P2 Se6 Sn2 (P21/c), O substitutional on Se (O_Se), in the growth that favours it most; ML-r2SCAN+rVV10 with HSE06 band edges (remark: further charges may be stable); defect formation energy with EF halfway between the VBM and CBM 0.5 eV
MgZnO2 (magnesium zinc oxide) (P-4m2), antisite Zn on the O sublattice (Zn_O), in the growth that favours it most; ML-r2SCAN with HSE06 band edges (remark: further charges may be stable); defect formation energy with EF halfway between the VBM and CBM 2.7 eV
Cd1 Cu2 Ge1 Se2 Te2 (C2), Cr substitutional on Cd (Cr_Cd), in the growth that favours it most; ML-r2SCAN+rVV10 with HSE06 band edges (remark: further charges may be stable); defect formation energy with EF halfway between the VBM and CBM 1.0 eV
Cu2Al2Te3Se (C2), Mg on Al's site, in the growth that favours it most; ML-r2SCAN+rVV10 with HSE06 band edges (remark: further charges may be stable); defect formation energy with EF halfway between the VBM and CBM 0.1 eV
Fr1 O3 Rb1 Se1 (P-3m1), Ba substitutional on Rb (Ba_Rb), in the growth that favours it most; ML-r2SCAN with HSE06 band edges (remark: further charges may be stable); defect formation energy with EF halfway between the VBM and CBM 0.3 eV
YF3 (yttrium fluoride) (Pnma), Hf substitutional on Y (Hf_Y); an ML model of the study of a defect (r2SCAN, against HSE06's band edges, with one trapped carrier's self-interaction removed) (remark: further charges may be stable); defect formation energy for a midgap Fermi level, minimized over the allowed atomic chemical potentials -1.7 eV
CaV2O6 (calcium vanadium oxide) (C2/m), H substitutional on O (H_O), in the growth that favours it most; ML-r2SCAN with HSE06 band edges (remark: further charges may be stable); defect formation energy with EF halfway between the VBM and CBM 0.6 eV
Sr2Ge2Se5 (P21/c), I on Se's site, in the growth that favours it most; ML-r2SCAN+rVV10 with HSE06 band edges (remark: further charges may be stable); defect formation energy with EF halfway between the VBM and CBM 1.0 eV